formula  symmetry  method  CBM effective mass [m_e]
Cs2Rb3KH6  C2/m  ML-r²SCAN  0.5